Q: What does ML-r2SCAN shifted to the HSE06 gap give for As2 O6 Sc1 Tl3 in P-3m1?
A: The ordinary refractive index at 589 nm is 2.37.